Surrogate-model predictions for materials that may not exist:

With ML-r2SCAN, we obtain for a dilute Sr dopant in face-centered cubic Au a heat of solution from its element of -1.4 eV. Calculations on Sn and As on each other's sites in NbVSn2AsSe8 (Pmm2) (charge: 0) with ML-r2SCAN+rVV10 yield an energy to exchange two nearby atoms of 0.2 eV. With ML-r2SCAN with HSE06 band edges, we obtain for the diamond(100)–YSi interface (remark: this method failed a lab check) an electron barrier of 4.3 eV. With ML-r2SCAN+rVV10, we obtain for LuMgCuAs₂ (P3m1) a bulk modulus of 83 GPa.